crystal & space group & functional & m_h* [m_0] \\
\hline
Ge6H10CoN2O8 & C2/c & ML-r2SCAN+U+rVV10 & 11.0 \\
orthorhombic HgZn2Be2S5 & Pnma & ML-r2SCAN+rVV10 & 1.01 \\
CsMgCoH6 & P312 & ML-r2SCAN & 33 \\
monoclinic K3PaNp2O9 & C2/m & ML-r2SCAN+U & 7.4 \\
H7C14N2ClO4 & Pc & ML-r2SCAN+rVV10 & 5.6 \\
triclinic P18H16CoN14O2 & P-1 & ML-r2SCAN+rVV10 & 12.0 \\
triclinic C10H2Cl4F3NO2 & P-1 & ML-r2SCAN+rVV10 & 7.1 \\
monoclinic Cs2Pb(OH)6 & P21/c & ML-r2SCAN & 10.8 \\
orthorhombic CsEuSiS4 & P212121 & ML-r2SCAN+rVV10 & 3.4 \\
orthorhombic DySc7AlBi7Se24 & Pmmm & ML-r2SCAN+rVV10 & 0.84 \\
hexagonal LaSm3O6 & P-6c2 & ML-r2SCAN & 3.18 \\
Ca2MgSiF2 & P63/mmc & ML-r2SCAN & 0.86 \\